orthorhombic CuSc3O6 (Pbam, orthorhombic) | ML-r2SCAN | clamped-ion permittivity ε∞ computed with the r2SCAN functional 6.4
trigonal Na3ThZnF9 (P3m1, trigonal) | ML-HSE06 | electronic dielectric constant 2.1
monoclinic La(CN2)Br (P2_1/m, monoclinic) | ML-HSE06 | electronic dielectric constant 4.3
rhombohedral Mg2GaSbO6 (R3, rhombohedral) | ML-HSE06 | electronic dielectric constant 3.5
Sr2Hf7S16 (R-3) | ML-r2SCAN | electronic dielectric constant 6.6
Cs2U3(LiPO3)4(PO4)2 (C2/m) | ML-HSE06 | electronic dielectric constant 2.9
C13H13N (P21) | ML-HSE06 | electronic dielectric constant 2.9
monoclinic NaLiCaHfH8 (P2_1/c, monoclinic) | ML-HSE06 | electronic dielectric constant 3.8
rhombohedral tricalcium aluminate (Ca3Al2O6) (R-3, rhombohedral) | ML-r2SCAN | clamped-ion permittivity ε∞ computed with the r2SCAN functional 3.0
Li2CaCeS4 (P2/m) | ML-HSE06, on the structure from r2SCAN+U | electronic dielectric constant 5.5
rhombohedral Ba3LaRhO6 (R-3c, rhombohedral) | ML-r2SCAN | electronic dielectric constant 4.8
Ga2TeSe4 (I4/m) | ML-r2SCAN and r2SCAN+rVV10 | electronic dielectric constant 9
tetragonal MgBi2Te4 (I-42d, tetragonal) | ML-r2SCAN | clamped-ion permittivity ε∞ computed with the r2SCAN functional 17
Cr4In3Ga8BSe24 (C2/c) | ML-HSE06 | electronic dielectric constant 8
Sr4O(PO4)2 (P21) | ML-r2SCAN | electronic dielectric constant 2.8
CoHfF6 (R-3) | ML-HSE06 | electronic dielectric constant 2.1